Surrogate-model predictions for known or invented materials.

Calculations on monoclinic Sr3O2(SO4) (P21/m) with ML-r²SCAN shifted to the HSE06 gap yield a predicted onset above band gap of 0.421 eV.
Calculations on Y4Sc2Cr2Te3Se9 (R3) with ML-r²SCAN shifted to the HSE06 gap yield a predicted onset above band gap of 0.187 eV.
Calculations on Rb2Zr(PO4)2 (P-3) with ML-r²SCAN shifted to the HSE06 gap yield a predicted onset above band gap of 0.072 eV.
Calculations on Mg7Co2NiO11 (Cm) with ML-r²SCAN+U shifted to the HSE06 gap yield a predicted onset above band gap of 0.176 eV.
With ML-r²SCAN shifted to the HSE06 gap, we obtain for trigonal Ca6N3Cl2F (P-3m1) a predicted onset above band gap of 0.088 eV.
Calculations on rhombohedral CdGa2Se2 (R-3m) with ML-r²SCAN+rVV10 shifted to the HSE06 gap yield a predicted onset above band gap of 0.406 eV.
With ML-r²SCAN shifted to the HSE06 gap, we obtain for Ra2GeO4 (Fddd) a predicted onset above band gap of 0.378 eV.
Calculations on monoclinic BaHf2F10 (C2/c) with ML-r²SCAN shifted to the HSE06 gap yield a predicted onset above band gap of 0.168 eV.
With ML-r²SCAN shifted to the HSE06 gap, we obtain for trigonal FrCu3O2 (P-3m1) a predicted onset above band gap of 0.084 eV.
Calculations on monoclinic Cs2Cu3F8 (C2/m) with ML-r²SCAN shifted to the HSE06 gap yield a predicted onset above band gap of 0.144 eV.
With ML-r²SCAN shifted to the HSE06 gap, we obtain for monoclinic KLi2AsF8 (P2/m) a predicted onset above band gap of 0.422 eV.
Calculations on monoclinic Mg3(GaO3)(OH)2F (C2/m) with ML-r²SCAN shifted to the HSE06 gap yield a predicted onset above band gap of 0.089 eV.